## TiBe<sub>6</sub>GeRuO<sub>12</sub> in P-1
ML-HSE06 results
estimated E<sub>gap</sub>: 2.27 eV

## Hf<sub>2</sub>B<sub>2</sub>O<sub>7</sub> in P4<sub>1</sub>2<sub>1</sub>2
ML-HSE06 results
estimated E<sub>gap</sub>: 6.26 eV

## Cu<sub>2</sub>NiSc in I-4m2
ML-HSE06 results
estimated E<sub>gap</sub>: 0.00 eV

## Sr<sub>2</sub>AsF in P-1
ML-HSE06 results
estimated E<sub>gap</sub>: 1.84 eV

## MgAgF<sub>6</sub> in R-3
ML-HSE06 results
estimated E<sub>gap</sub>: 1.98 eV

## Na2LaClO6 in R-3
ML-HSE06 results
estimated E<sub>gap</sub>: 4.92 eV

## Pt<sub>4</sub>NiGd<sub>2</sub>La<sub>6</sub>O<sub>20</sub> in P-1
ML-GW (G0W0 from r²SCAN) results
estimated E<sub>gap</sub>: 2.64 eV

## NbRb<sub>5</sub>S<sub>4</sub>F<sub>2</sub> in Amm2
ML-HSE06 results
estimated E<sub>gap</sub>: 3.60 eV

## Cs<sub>3</sub>SbTe<sub>4</sub> in I-43m
ML-HSE06 results
estimated E<sub>gap</sub>: 1.46 eV

## AgAlTi2O6 in R-3
ML-HSE06 results
estimated E<sub>gap</sub>: 3.76 eV

## BiAgGe<sub>2</sub>O<sub>6</sub> in C2/c
ML-HSE06 results
estimated E<sub>gap</sub>: 3.76 eV

## ordered Mg<sub>0.75</sub>Zn<sub>0.25</sub>Te in R3m
ML-HSE06 results
estimated E<sub>gap</sub>: 2.56 eV

## C14H20N2O in P-1
ML-HSE06 results
estimated E<sub>gap</sub>: 4.40 eV

## TlLiBr<sub>4</sub> in P2<sub>1</sub>/c
ML-HSE06 results
estimated E<sub>gap</sub>: 2.65 eV

## Sr<sub>2</sub>AsCl in I4<sub>1</sub>/amd
ML-HSEsol results
estimated E<sub>gap</sub>: 1.82 eV

## RuSc<sub>2</sub>C<sub>2</sub> in P4/mbm
ML-HSE06 results
estimated E<sub>gap</sub>: 0.00 eV